glassy Zr-Sr-Si-O (cation ratio Zr:Sr:Si = 63:24:13) | ML-r2SCAN+rVV10 (remark: a learned potential made the glass) | formation energy -3.51 eV/atom
Ba1 Si2 [P6_3/mmc], (11-21) facet | ML-r2SCAN meta-GGA | electron work function 3.00 eV
Nb3Te on diamond(111) | ML-r2SCAN with HSE06 band edges (remark: this method failed a lab check) | electron Schottky barrier 4.01 eV
Cd3 Mg1 Te4 [R3m], (11-20) facet | ML-r2SCAN+rVV10 | ionisation energy 5.70 eV